Machine-learning estimates, not calculations

At the surrogate r2SCAN level, migration of interstitial silver in HfZrO4 [Pc] (ordered ferroelectric, charge 0) shows an energy barrier for diffusion (excluding formation) of 1.11 eV.

According to surrogate HSE06, the interstitial Zr atom in the +1 charge state in zinc-blende GaSb has a migration barrier of 1.8 eV.

At the ML-estimated r2SCAN level, Hf_int(+2) in wurtzite AlN shows a migration energy of 1.92 eV.

At the ML-estimated HSE06 level, Pt in interstitial configuration carrying total charge 0 in ZrO2 [P42/nmc] (tetragonal) shows a hopping barrier for long-range diffusion of 1.51 eV.